{"compound": "Sr3La2Si4Ag2", "space_group": "No. 74", "method": "ML-r2SCAN", "interband ε2 (1.5 eV)": 15.2}